Ac2H4Se [R-3m, rhombohedral]
functional: ML-DFT-r2SCAN
mean electron mass: 0.8 m_e

Cs2Pt(H2O2)(CN)4 [C2/c, monoclinic]
functional: ML-DFT-r2SCAN
mean electron mass: 0.6 m_e

CdIn4Sb4Te [R3m, rhombohedral]
functional: ML-HSE06 with spin-orbit coupling where it matters, over all directions
mean electron mass: 0.05 m_e

Tl3Ce3US8 [P1, triclinic]
functional: ML-r2SCAN+rVV10
mean electron mass: 13 m_e

C20H11F2NS2 [P-1, triclinic]
functional: ML-r2SCAN+rVV10
mean electron mass: 5 m_e

Li2Ca5RuCl14 [Cmce, orthorhombic]
functional: ML-r2SCAN+rVV10
mean electron mass: 12 m_e

FrTl2I3 [Immm]
functional: ML-r2SCAN+rVV10
mean electron mass: 0.4 m_e

Mn2CdCu2Sn4Sb3O24 [Pm]
functional: ML-DFT-r2SCAN
mean electron mass: 6 m_e